Surrogate-model predictions for possibly hypothetical materials.

formula  symmetry  system  method  remark  result
Y2CIr3  P63/mmc  -  ML-r2SCAN  -  reflectance (633 nm) 54.3 %
BaCa2O3  Immm  Dy on Ba's site, in the growth that favours it most  ML-r²SCAN with HSE06 band edges  further charges may be stable  formation energy with Fermi level at valence band top (charge 0) 1.40 eV
ZnBe2O3  I-4m2  -  ML-r2SCAN  -  density 4.39 g/cm³
AgSc2Te4  C2/m  -  ML-r²SCAN+rVV10  -  Young's modulus 42.0 GPa
TaPd6Sn  P4/mmm  -  ML-r2SCAN  -  resistivity times mean free path along best axis 18.6 ×10⁻¹⁶ Ω m²
La2Se2O  Cmc21  -  ML-r²SCAN+rVV10 shifted to the HSE06 gap  -  refractive index at 589 nm (along c) 2.63
Zn2TaMoO6  P21/c  -  ML-r²SCAN+U  -  minimum lattice thermal conductivity 1.48 W/(m K)
Ca2TaIrO6  Fm-3m  T = 300 K  ML-r2SCAN  -  lattice thermal diffusivity 2.00 mm²/s
Mg2Nb25V2Se38  P3m1  -  ML-r²SCAN+rVV10  -  cohesive energy 5.27 eV/atom
MgSO4  Cmcm  -  ML-r2SCAN  -  minimum lattice thermal conductivity 1.74 W/(m K)
Nb3InC2  P63/mmc  -  ML-r2SCAN  -  plasmonic quality −ε1/ε2 at 633 nm 0.00
Ca3NiMn2O9  P-3m1  -  ML-r2SCAN  -  magnon bandwidth 165 meV
In(101) on Pt2Si(101) (ThH2 structure)  -  -  ML-r²SCAN+rVV10  -  spacing 2.10 Å
La8AsTe3S4  R-3m  -  ML-r2SCAN  -  states at Fermi level 0.408 per eV per atom
ZrIr3/InAs(001) stack  -  -  ML-r²SCAN with HSE06 band edges  this method failed a lab check  hole barrier 0.60 eV
(100) Bi2B4S9 surface  P21/m  -  ML-r²SCAN+rVV10  -  estimated gap at face 1.56 eV